hexagonal Pd6Ga2P (P-62m, No. 189); ML-DFT-r2SCAN; ρλ along the worst axis 17 ×10⁻¹⁶ Ω m²
tetragonal Au6GaSn (P4/mmm, No. 123); ML-DFT-r2SCAN; ρλ along the worst axis 12 ×10⁻¹⁶ Ω m²
tetragonal Na6YAg (I4/mmm, No. 139); ML-DFT-r2SCAN; ρλ along the worst axis 36 ×10⁻¹⁶ Ω m²
monoclinic Y4NiSe3 (P2/c, No. 13); ML-r2SCAN+rVV10; ρλ along the worst axis 74 ×10⁻¹⁶ Ω m²
tetragonal TaFe12Ge3 (P4/mmm, No. 123); ML-DFT-r2SCAN; ρλ along the worst axis 26 ×10⁻¹⁶ Ω m²
rhombohedral CaAu6Sn (R-3m, No. 166); ML-DFT-r2SCAN; ρλ along the worst axis 19 ×10⁻¹⁶ Ω m²
Lu5Sn3O (I4/mcm); ML-DFT-r2SCAN; ρλ along the worst axis 61 ×10⁻¹⁶ Ω m²
orthorhombic Ge5NiPd2 (Pbam, No. 55); ML-DFT-r2SCAN; ρλ along the worst axis 18 ×10⁻¹⁶ Ω m²
Y6Sc5Zn10Co9 (P21); ML-DFT-r2SCAN; ρλ along the worst axis 52 ×10⁻¹⁶ Ω m²
monoclinic Ca2EuUO6 (P21/c, No. 14); ML-DFT-r2SCAN; ρλ along the worst axis 298 ×10⁻¹⁶ Ω m²
tetragonal ZrTaPt (I4/mmm, No. 139); ML-DFT-r2SCAN; ρλ along the worst axis 17 ×10⁻¹⁶ Ω m²
InZr5Au6 (Immm); ML-DFT-r2SCAN; ρλ along the worst axis 23 ×10⁻¹⁶ Ω m²